Machine-learning estimates, not calculations

[ML-HSE06] tetragonal rutile tin(IV) oxide, Sn vacancy complexed with As at the Sn position (V_Sn–As_Sn): binding energy E_b for neutral defects (isolated defects minus complex) = 2.34 eV
[ML-predicted HSE06] diamond cubic elemental silicon in Fd-3m, Ni interstitial defect complexed with P on a lattice site (Ni_i–P_Si): binding energy E_b for P_Si^• + Ni_i^× -> (P_Si–Ni_i)^• (isolated defects minus complex) = -0.08 eV
[ML-predicted HSE06] 2H-tungsten(IV) sulfide in P6_3/mmc, Ni interstitial defect complexed with a Ni interstitial defect (Ni_i–Ni_i): binding energy E_b for Fermi energy at the conduction band edge (isolated defects minus complex) = 0.18 eV
[estimated HSE06] 4H-carborundum in P6_3mc, Ni interstitial defect complexed with Cl at the C position (Ni_i–Cl_C): binding energy E_b for neutral defects (isolated defects minus complex) = 1.09 eV
[surrogate HSE06] bixbyite diindium trioxide, Ni interstitial defect complexed with Li at the In position (Ni_i–Li_In): binding energy E_b for Li_In′ + Ni_i^•• -> (Li_In–Ni_i)^• (isolated defects minus complex) = 2.29 eV
[ML-HSE06] zinc-blende indium monophosphide in F-43m, Fe interstitial defect complexed with Si at the In position (Fe_i–Si_In): binding energy E_b for Fermi energy at the conduction band edge (isolated defects minus complex) = 0.11 eV
[estimated HSE06] cubic Y2O3 in Ia-3, Ca on Y's site next to Sc on Y's site: binding energy E_b for neutral defects (isolated defects minus complex) = 0.32 eV
[surrogate HSE06] monoclinic HfO2 in P21/c, C on Hf's site next to Nb on Hf's site: binding energy E_b for Fermi level at the host's own trapped hole's level (isolated defects minus complex) = -0.03 eV
[surrogate HSE06] β-gallium sesquioxide in C2/m, Li interstitial defect complexed with Mo at the Ga position (Li_i–Mo_Ga): binding energy E_b for Mo_Ga^× + Li_i^• -> (Mo_Ga–Li_i)^• (isolated defects minus complex) = 0.08 eV
[ML-estimated HSE06] monoclinic HfZrO4 (hafnium zirconate) in Pc, Si at the O position complexed with Li at the Hf position (Si_O–Li_Hf), ordered alloy phase: binding energy E_b for neutral defects (isolated defects minus complex) = 7.74 eV
[ML-estimated HSE06] CuAu-I ordered InGaAs2 in P-4m2, Ni on In's site next to interstitial Fe, an ordered alloy: binding energy E_b for neutral defects (isolated defects minus complex) = 0.99 eV
[surrogate HSE06] θ-aluminum(III) oxide in C2/m, F interstitial defect complexed with a Cl interstitial defect (F_i–Cl_i): binding energy E_b for Cl_i′ + F_i′ -> (Cl_i–F_i)′′ (isolated defects minus complex) = 0.18 eV